Estimated by a model fitted to DFT

monoclinic HfO<sub>2</sub>, lithium–nickel defect pair (Li<sub>Hf</sub>–Ni<sub>Hf</sub>) / ML-HSE (remark: shallow levels aren't counted) / (+/0) charge transition level above the VBM: 0.68 eV
zinc-blende SiGe [#216], carbon–palladium defect pair (C<sub>Si</sub>–Pd<sub>Ge</sub>), atomically ordered alloy / ML-HSE (remark: shallow levels aren't counted) / (+/0) charge transition level above the VBM: 0.03 eV
GaP, indium–nickel defect pair (In<sub>Ga</sub>–Ni<sub>Ga</sub>) / ML-HSE (remark: shallow levels aren't counted) / (0/-) charge transition level above the VBM: 0.37 eV
monoclinic ZrHfO<sub>4</sub> [#7], beryllium–iron defect pair (Be<sub>Zr</sub>–Fe<sub>Zr</sub>), atomically ordered alloy / estimated HSE (remark: shallow levels aren't counted) / (0/-) charge transition level above the VBM: 1.22 eV
C-type Sc<sub>2</sub>O<sub>3</sub>, hafnium–silicon defect pair (Hf<sub>Sc</sub>–Si<sub>O</sub>) / ML-HSE (remark: shallow levels aren't counted) / (+/0) charge transition level above the VBM: 3.29 eV
HfSiO4 [I41/amd], Ag on Si's site next to C on Hf's site / estimated HSE (remark: shallow levels aren't counted) / (-/2-) charge transition level above the VBM: 2.34 eV
GaAs, titanium–zirconium defect pair (Ti<sub>Ga</sub>–Zr<sub>Ga</sub>) / ML-estimated HSE (remark: shallow levels aren't counted) / (2+/+) charge transition level above the VBM: 0.39 eV
zircon-type ZrSiO<sub>4</sub>, titanium–tungsten defect pair (Ti<sub>Si</sub>–W<sub>Si</sub>) / ML-estimated HSE (remark: shallow levels aren't counted) / (0/-) charge transition level above the VBM: 4.91 eV
rutile GeO<sub>2</sub> [#136], calcium–tin defect pair (Ca<sub>Ge</sub>–Sn<sub>Ge</sub>) / estimated HSE (remark: shallow levels aren't counted) / (0/-) charge transition level above the VBM: 1.03 eV
cubic CaF<sub>2</sub> [#225], carbon–tin defect pair (C<sub>F</sub>–Sn<sub>Ca</sub>) / ML-predicted HSE (remark: shallow levels aren't counted) / (-/2-) charge transition level above the VBM: 6.99 eV
rutile SnO2 [P42/mnm], Si on Sn's site next to a vacancy of O / ML-HSE (remark: shallow levels aren't counted) / (2+/+) charge transition level above the VBM: 2.79 eV
cubic C [#227], fluorine–carbon defect pair (F<sub>C</sub>–C<sub>i</sub>) / ML-predicted HSE (remark: shallow levels aren't counted) / (2+/+) charge transition level above the VBM: 0.07 eV
GaN, calcium–silicon defect pair (Ca<sub>Ga</sub>–Si<sub>N</sub>) / ML-HSE (remark: shallow levels aren't counted) / (-/2-) charge transition level above the VBM: 2.41 eV
A-La<sub>2</sub>O<sub>3</sub>, vacancy–lithium defect pair (V<sub>O</sub>–Li<sub>i</sub>) / ML-HSE (remark: shallow levels aren't counted) / (3+/2+) charge transition level above the VBM: 3.57 eV
2H-MoS2 [P63/mmc], C on S's site next to Si on S's site / ML-HSE (remark: shallow levels aren't counted) / (0/-) charge transition level above the VBM: 0.87 eV
Si, lithium–lithium defect pair (Li<sub>i</sub>–Li<sub>i</sub>) / estimated HSE (remark: shallow levels aren't counted) / (2+/0) charge transition level above the VBM: 0.96 eV
theta-Al<sub>2</sub>O<sub>3</sub>, defect pair of sulfur incorporated on the oxygen sublattice and vanadium in an interstitial position / ML-HSE (remark: shallow levels aren't counted) / (4+/2+) charge transition level above the VBM: 0.46 eV
α-quartz SiO2 [P3221], interstitial F next to interstitial Li / ML-estimated HSE (remark: shallow levels aren't counted) / (0/2-) charge transition level above the VBM: 7.61 eV
h-BN [#194], fluorine–cobalt defect pair (F<sub>N</sub>–Co<sub>i</sub>) / estimated HSE (remark: shallow levels aren't counted) / (+/0) charge transition level above the VBM: 3.05 eV
cubic Y<sub>2</sub>O<sub>3</sub>, arsenic–germanium defect pair (As<sub>O</sub>–Ge<sub>Y</sub>) / ML-estimated HSE (remark: shallow levels aren't counted) / (0/2-) charge transition level above the VBM: 4.16 eV
InP, strontium–phosphorus defect pair (Sr<sub>In</sub>–P<sub>i</sub>) / ML-predicted HSE (remark: shallow levels aren't counted) / (0/-) charge transition level above the VBM: 1.34 eV
bromellite (BeO), boron–zirconium defect pair (B<sub>Be</sub>–Zr<sub>Be</sub>) / ML-predicted HSE (remark: shallow levels aren't counted) / (3+/2+) charge transition level above the VBM: 5.12 eV
AlN, rhenium–potassium defect pair (Re<sub>Al</sub>–K<sub>i</sub>) / estimated HSE (remark: shallow levels aren't counted) / (2+/+) charge transition level above the VBM: 2.65 eV
MgO, defect pair of carbon incorporated on the magnesium sublattice and vanadium in an interstitial position / ML-estimated HSE (remark: shallow levels aren't counted) / (3+/2+) charge transition level above the VBM: 3.35 eV
Ge, aluminum–chromium defect pair (Al<sub>Ge</sub>–Cr<sub>i</sub>) / ML-estimated HSE (remark: shallow levels aren't counted) / (+/0) charge transition level above the VBM: 0.41 eV
monoclinic Ga<sub>2</sub>O<sub>3</sub>, lithium–sodium defect pair (Li<sub>Ga</sub>–Na<sub>Ga</sub>) / surrogate HSE (remark: shallow levels aren't counted) / (2-/3-) charge transition level above the VBM: 2.38 eV
cuprite Cu<sub>2</sub>O, barium–titanium defect pair (Ba<sub>Cu</sub>–Ti<sub>Cu</sub>) / ML-HSE (remark: shallow levels aren't counted) / (2+/+) charge transition level above the VBM: 1.32 eV
monoclinic ZrO2 [P21/c], Mo on Zr's site next to Sr on Zr's site / ML-predicted HSE (remark: shallow levels aren't counted) / (-/2-) charge transition level above the VBM: 3.7 eV
β-Si<sub>3</sub>N<sub>4</sub>, boron–lutetium defect pair (B<sub>Si</sub>–Lu<sub>Si</sub>) / surrogate HSE (remark: shallow levels aren't counted) / (-/2-) charge transition level above the VBM: 1.97 eV
wurtzite ZnO [P63mc], Hf on Zn's site next to interstitial Cu / estimated HSE (remark: shallow levels aren't counted) / (4+/3+) charge transition level above the VBM: 0.17 eV
2H-WSe<sub>2</sub> [#194], beryllium–rhenium defect pair (Be<sub>W</sub>–Re<sub>W</sub>) / estimated HSE (remark: shallow levels aren't counted) / (-/2-) charge transition level above the VBM: 0.98 eV
orthorhombic Si<sub>2</sub>N<sub>2</sub>O [#36], beryllium–nitrogen defect pair (Be<sub>Si</sub>–N<sub>O</sub>) / ML-estimated HSE (remark: shallow levels aren't counted) / (0/-) charge transition level above the VBM: 1.62 eV